A fitted model's guesses (not calculations):

* Pa2O5 (space group C2, monoclinic): ML-r²SCAN max. polar LO freq. 751 cm⁻¹
* Co(SeO4)F (space group P-1): ML-r2SCAN+U and HSE06 max. polar LO freq. 988 cm⁻¹
* In7P5Te3 (space group R3m, rhombohedral): ML-r2SCAN and r2SCAN+rVV10 max. polar LO freq. 345 cm⁻¹
* KRbZn2AsP (space group P-6m2, hexagonal): ML-r2SCAN+rVV10 and r2SCAN max. polar LO freq. 327 cm⁻¹